Estimates for ideal, clean interfaces

We ran surrogate r²SCAN+rVV10 on hexagonal Mg (101̄1) on top of δ-Ni₂Si (101) and found that its work of separation is 2.64 J/m².
We ran surrogate r²SCAN+rVV10 on Fm-3m AgBr(110) on I-42d CuGaSe2(110) and found that its work of separation is 0.74 J/m².
We ran surrogate r²SCAN+rVV10 on cubic ThN (100) on top of orthorhombic V₆Si₅ (010) and found that its work of separation is 2.51 J/m².
When SiC (110) (F4̄3m) on top of monoclinic ScTaO₄ (110) is calculated with surrogate r²SCAN+rVV10, the work of separation is 2.14 J/m².
We ran surrogate r²SCAN+rVV10 on tetragonal NbTe₄ (100) on top of body-centered tetragonal In (110) and found that its work of separation is 0.65 J/m².
When cubic PbTe (100) on top of orthorhombic Ca₂Ge (100) is calculated with surrogate r²SCAN+rVV10, the work of separation is 0.81 J/m².
We ran surrogate r²SCAN+rVV10 on cubic V₃Sn (100) on top of monoclinic GdNbO₄ (110) (remark: this method failed a lab check: work of separation) and found that its work of separation is 1.77 J/m².
When α-Pt₂Si (112) on top of tetragonal TiAl (001) is calculated with surrogate r²SCAN+rVV10, the work of separation is 4.58 J/m².
We ran surrogate r²SCAN+rVV10 on hexagonal Mg (0001) on top of tetragonal Zr₂Ni (101) and found that its work of separation is 2 J/m².
When CsCl-type TmTl (111) on top of trigonal AgScSe₂ (101̄2) is calculated with surrogate r²SCAN+rVV10 (remark: this method failed a lab check: work of separation), the work of separation is 1.65 J/m².
We ran surrogate r²SCAN+rVV10 on P63/mmc Ti(0001) on R-3m B(10-11) (remark: this method failed a lab check: work of separation) and found that its work of separation is 5.81 J/m².
When cubic Ta₃Al₂C (110) on top of fcc Rh (111) is calculated with surrogate r²SCAN+rVV10, the work of separation is 5.38 J/m².
We ran surrogate r²SCAN+rVV10 on orthorhombic TlI (001) on top of tetragonal Na₂HgO₂ (110) and found that its work of separation is 0.5 J/m².
When Fm-3m CsF(100) on Pbcn Rh2O3(010) is calculated with surrogate r²SCAN+rVV10, the work of separation is 0.7 J/m².
We ran surrogate r²SCAN+rVV10 on P-3m1 Ti2O(10-10) on R-3c GaF3(01-12) (remark: this method failed a lab check: work of separation) and found that its work of separation is 3 J/m².
When hexagonal TlInS₂ (0001) on top of hexagonal WSe₂ (0001) is calculated with surrogate r²SCAN+rVV10, the work of separation is 0.22 J/m².
We ran surrogate r²SCAN+rVV10 on body-centered tetragonal In (001) on top of orthorhombic PdSi (101) and found that its work of separation is 1.83 J/m².
When In(101) on BN(110) (zinc blende structure) is calculated with surrogate r²SCAN+rVV10 (remark: this method failed its lab check), the work of separation is 0.64 J/m².
When hexagonal Zr (0001) on top of cubic Rb₂O (111) is calculated with surrogate r²SCAN+rVV10 (remark: this method failed a lab check: work of separation), the work of separation is 0.54 J/m².
When cubic HfRu (110) on top of cubic Mg₂Sn (110) is calculated with surrogate r²SCAN+rVV10 (remark: this method failed a lab check: work of separation), the work of separation is 2.87 J/m².
When hexagonal Re (101̄0) on top of hexagonal TaSi₂ (101̄1) is calculated with surrogate r²SCAN+rVV10, the work of separation is 5.06 J/m².
We ran surrogate r²SCAN+rVV10 on Fe(110) on TiSi-ended Ti5Si3(0001) (Mn5Si3 structure) (remark: this method has passed no lab check, and failed one on pairs that react) and found that its work of separation is 4.14 J/m².
When cubic Si (111) on top of half-Heusler YPtSb (110) is calculated with surrogate r²SCAN+rVV10, the work of separation is 2.4 J/m².
We ran surrogate r²SCAN+rVV10 on C49 ZrSi₂ (001) on top of orthorhombic CuSbS₂ (001) (remark: this method failed a lab check: work of separation) and found that its work of separation is 1.41 J/m².
When CsCl-type ThTe (111) on top of α-Al (111) is calculated with surrogate r²SCAN+rVV10, the work of separation is 2.07 J/m².
When I4/mmm Pr2O2Te(103) on Ia-3d Gd3Ga5O12(110) is calculated with surrogate r²SCAN+rVV10, the work of separation is 1.48 J/m².
When cubic ScAl₃ (110) on top of tetragonal Cr₅B₃ (101) is calculated with surrogate r²SCAN+rVV10, the work of separation is 3.88 J/m².
We ran surrogate r²SCAN+rVV10 on P63/mmc NbSe2(0001) on F-43m InAs(110) (remark: this method failed a lab check: work of separation) and found that its work of separation is 0.38 J/m².
When Pm-3m Ti3AlN(111) on I-42d SiO2(101) is calculated with surrogate r²SCAN+rVV10 (remark: this method failed a lab check: work of separation), the work of separation is 2.73 J/m².
When P-3m1 Ge2As2Te5(0001) on P-3m1 SnS2(0001) is calculated with surrogate r²SCAN+rVV10, the work of separation is 0.25 J/m².
When hexagonal Be (101̄0) on top of tetragonal Ta₂Se (001) is calculated with surrogate r²SCAN+rVV10, the work of separation is 0.65 J/m².
When cubic LuRh₂ (100) on top of spinel MgIn₂S₄ (100) is calculated with surrogate r²SCAN+rVV10 (remark: this method failed a lab check: work of separation), the work of separation is 2.89 J/m².